Estimates for ideal, clean interfaces

According to ML-predicted r²SCAN+rVV10, cubic Ir$_{3}$Ge$_{7}$(100) deposited on tetragonal potassium azide (001) (remark: this method failed a lab check: work of separation) has a work of separation W$_{sep}$ of 0.71 J/m2.
At the ML-predicted r²SCAN+rVV10 level, perovskite Ti$_{3}$AlC(110) deposited on cubic LiZn(100) shows a work of separation W$_{sep}$ of 2.81 J/m2.
According to ML-predicted r²SCAN+rVV10, a strontium(001)/C40-structured tantalum disilicide (10$\bar{1}$1) stack (remark: this method has passed no lab check, and failed one on pairs that react) has a work of separation W$_{sep}$ of 1.89 J/m2.
According to ML-predicted r²SCAN+rVV10, cubic dysprosium dihydride (111) deposited on delafossite PtCoO$_{2}$(0001) has a work of separation W$_{sep}$ of 4.95 J/m2.
At the ML-predicted r²SCAN+rVV10 level, hcp lutetium(10$\bar{1}$0) deposited on tetragonal Ba$_{4}$As$_{2}$O(001) (remark: this method failed a lab check: work of separation) shows a work of separation W$_{sep}$ of 1.23 J/m2.
According to ML-predicted r²SCAN+rVV10, γ′-Cu$_{3}$Al(100) deposited on cubic TiRu(111) has a work of separation W$_{sep}$ of 3.84 J/m2.
According to ML-predicted r²SCAN+rVV10, cubic scandium trialuminide (110) deposited on tetragonal dimolybdenum boride (001) has a work of separation W$_{sep}$ of 3.75 J/m2.
At the ML-predicted r²SCAN+rVV10 level, monoclinic niobium diarsenide (20$\bar{1}$) deposited on monoclinic zirconia(11$\bar{1}$) (remark: this method failed a lab check: work of separation) shows a work of separation W$_{sep}$ of 0.91 J/m2.
At the ML-predicted r²SCAN+rVV10 level, P63/mmc Mg(10-10) on Fm-3m Cu(110) shows a work of separation W$_{sep}$ of 2.29 J/m2.
According to ML-predicted r²SCAN+rVV10, titanium disilicide (111) (Fddd) deposited on tetragonal VNi$_{3}$(001) has a work of separation W$_{sep}$ of 4.46 J/m2.
At the ML-predicted r²SCAN+rVV10 level, cubic strontium fluoride (111) deposited on trigonal SrZn$_{2}$P$_{2}$(0001) shows a work of separation W$_{sep}$ of 0.91 J/m2.
According to ML-predicted r²SCAN+rVV10, a beryllium(0001)/spinel-structured zinc aluminate (001) stack (remark: this method failed a lab check: a work of adhesion's change between two substrates) has a work of separation W$_{sep}$ of 0.93 J/m2.
At the ML-predicted r²SCAN+rVV10 level, titanium dioxide (110) (P4$_{2}$/mnm) deposited on benitoite-type BaTiSi$_{3}$O$_{9}$(0001) shows a work of separation W$_{sep}$ of 1.63 J/m2.
According to ML-predicted r²SCAN+rVV10, rhombohedral arsenic(0001) deposited on cubic iron(100) has a work of separation W$_{sep}$ of 2.07 J/m2.
According to ML-predicted r²SCAN+rVV10, columbite magnesium niobate (100) deposited on cubic zinc ferrite (111) has a work of separation W$_{sep}$ of 0.91 J/m2.
At the ML-predicted r²SCAN+rVV10 level, a lead(111)/Sr-terminated orthorhombic perovskite-structured strontium stannate (010) stack (remark: this method failed a lab check: a work of adhesion's change between two substrates) shows a work of separation W$_{sep}$ of 0.65 J/m2.